Estimated by a model fitted to DFT

## 4H-SiC, vacancy–tin complex (V_Si–Sn_Si)
ML-predicted hybrid DFT (HSE06) results
binding energy (positive if they attract) (Sn_Si(0) + v_Si(-1) → Sn_Si–v_Si(-1)): 0.14 eV

## monoclinic HfO2 (P21/c), Se on O's site next to Ta on Hf's site
ML-estimated hybrid DFT (HSE06) results
binding energy (positive if they attract) (Fermi level at the conduction band's bottom): 0.71 eV

## indium gallium zinc oxide InGaZnO4 (P2/m), manganese–calcium complex (Mn_Ga–Ca_Zn), long-range-ordered alloy
ML-predicted hybrid DFT (HSE06) results
binding energy (positive if they attract) (between neutral defects): 0.08 eV